{"compound": "β-Co(100) on 4H SiC(10-10)", "method": "ML-r2SCAN+rVV10", "remark": "this method failed a lab check", "W_sep [J/m²]": 3.31}
{"compound": "RbScBr4", "space_group": "P21/c", "method": "ML-HSE06", "predicted energy band gap [eV]": 4.53}
{"compound": "SrMn2Nb6AlCu2Se16", "space_group": "I-42m, #121", "method": "ML-r²SCAN", "resistivity ρ at 300 K [uOhm cm]": 211}
{"compound": "TlCr2PaO8", "space_group": "Cmc2_1, #36", "method": "ML-HSE06", "predicted energy band gap [eV]": 2.45}
{"compound": "Ti8Al4Pt2W3C5", "space_group": "Pmmm, #47", "method": "ML-r2SCAN, quasi-harmonic to first order", "direction-averaged linear expansion coefficient αL(300 K) computed with the r2SCAN functional [×10⁻⁶ K⁻¹]": 6.5}
{"compound": "Th2SnO5", "space_group": "P4/nmm, #129", "method": "ML-PBE0", "predicted energy band gap [eV]": 3.26}
{"compound": "Sb3Al electrode on a-HfO2, interfacial oxygen 2 nm⁻²", "method": "ML-r²SCAN", "remark": "a learned potential made the glass; this method failed a lab check", "effective work function (EWF) [eV]": 4.00}
{"compound": "NiZrF6", "space_group": "Fm-3m, #225", "method": "ML-r²SCAN", "hole eff. mass [m₀]": 18.9}
{"compound": "InBrCl2", "space_group": "Cccm, #66", "method": "ML-r2SCAN+rVV10", "formation enthalpy [eV/atom]": -1.28}
{"compound": "a-Bi2O3-ZnO-SiO2 (molar ratio 26.6:49.4:24.1)", "method": "ML-r2SCAN+rVV10", "remark": "a learned potential made the glass", "ΔEf [eV/atom]": -1.79}
{"compound": "a-Ta51Te33Si16", "method": "ML-r2SCAN+rVV10", "remark": "a learned potential made the glass", "ΔEf [eV/atom]": -0.18}
{"compound": "a-Si0.55Sc0.4Y0.05O1.47N0.2", "method": "ML-HSE06", "remark": "a learned potential made the glass", "predicted energy gap including band tails [eV]": 4.71}
{"compound": "ZrCoSb", "space_group": "F-43m", "system": "Sb and Zr on each other's sites, charge: 0", "method": "ML-r²SCAN", "E_f (close antisite pair) [eV]": 4.86}
{"compound": "Sc2AuSn6", "space_group": "Cmmm", "method": "ML-r²SCAN", "ħω_p [eV]": 4.47}
{"compound": "(001)-oriented calcium magnesium tungstate surface", "space_group": "I4/m, #87", "system": "from the bulk band edges", "method": "ML-r²SCAN", "ionization energy [eV]": 5.21}
{"compound": "Ba6Ag2Pd2Rh5", "space_group": "P-31m, #162", "method": "ML-PBEsol with spin–orbit coupling", "resistivity ρ at 300 K [uOhm cm]": 76}
{"compound": "Hf2MnGa3", "space_group": "P6_3/mmc, #194", "method": "ML-r²SCAN", "G [GPa]": 86}
{"compound": "Cs4Rb3AgF8", "space_group": "R-3m, #166", "method": "ML-HSE06", "predicted energy band gap [eV]": 5.16}
{"compound": "Cu49Zr34W17 metallic glass", "method": "ML-r²SCAN", "remark": "a learned potential made the glass", "ΔEf [eV/atom]": 0.09}
{"compound": "KCu2SiSe4", "space_group": "I-42m, #121", "method": "ML-r2SCAN+rVV10", "G [GPa]": 18.5}
{"compound": "amorphous Ni51Sc25Si24 oxide", "method": "ML-r²SCAN", "remark": "a learned potential made the glass", "zero-frequency dielectric constant": 11.3}
{"compound": "Na2CuHfO4", "space_group": "I-4m2, #119", "method": "ML-r2SCAN+U", "predicted energy band gap [eV]": 1.48}
{"compound": "Ni2GaGe2", "space_group": "P-3m1, #164", "method": "ML-r²SCAN", "resistivity ρ at 300 K [uOhm cm]": 13.3}
{"compound": "a-Hf0.89Al0.11O1.27N0.45", "method": "ML-r²SCAN", "remark": "a learned potential made the glass", "zero-frequency dielectric constant": 21.2}